Estimated by a model fitted to DFT

Calculations on Ni2B(101) (I4/mcm) covered by ScRh3(110) (Pm-3m) with ML-predicted r2SCAN+rVV10 yield a work of separation W_sep of 4.43 J/m2.